Surrogate-model predictions

At the ML-predicted r2SCAN+rVV10 level, LiTl(100) (Pm-3m) covered by Pt2Si(100) (I4/mmm) shows an interface separation energy of 2.36 J/m^2.
According to ML-predicted r2SCAN+rVV10, SrNiF6(11-20) (R-3m) covered by CdS(10-10) (P6_3mc) has an interface separation energy of 0.63 J/m^2.
At the ML-predicted r2SCAN+rVV10 level, Pd5B2(201) (C2/c) covered by YbSi2(10-11) (P6/mmm) shows an interface separation energy of 2.75 J/m^2.
According to ML-predicted r2SCAN+rVV10, P6/mmm LaGa2(10-12) on F-43m NbFeSb(110) (remark: this method failed a lab check: work of separation) has an interface separation energy of 2.45 J/m^2.
According to ML-predicted r2SCAN+rVV10, ZnGa2Se4(100) (I-4) covered by SrMoO4(001) (I4_1/a) has an interface separation energy of 0.27 J/m^2.
At the ML-predicted r2SCAN+rVV10 level, ScAl3(100) (Pm-3m) covered by Ni3Se2(10-11) (R32) shows an interface separation energy of 2.27 J/m^2.
At the ML-predicted r2SCAN+rVV10 level, Ir(111) deposited on TaC(110) (remark: this method has passed no lab check, and failed one on pairs that react) shows a work of interfacial separation per unit area of 5.15 J/m^2.
According to ML-predicted r2SCAN+rVV10, Ti5Se4(110) (I4/m) covered by Na(100) (Im-3m) has an interface separation energy of 0.59 J/m^2.
At the ML-predicted r2SCAN+rVV10 level, SrZn2P2(0001) (P-3m1) covered by MoTe2(0001) (P6_3/mmc) shows an interface separation energy of 0.42 J/m^2.
At the ML-predicted r2SCAN+rVV10 level, P63/mmc InGaO3(11-20) on P4/nmm PbClF(001) shows an interface separation energy of 0.76 J/m^2.
At the ML-predicted r2SCAN+rVV10 level, I4/mcm CoSn2(101) on Fm-3m TaN(100) shows an interface separation energy of 1.68 J/m^2.
At the ML-predicted r2SCAN+rVV10 level, Zr2Ni(110) (I4/mcm) covered by HfB2(10-11) (P6/mmm) shows an interface separation energy of 4.1 J/m^2.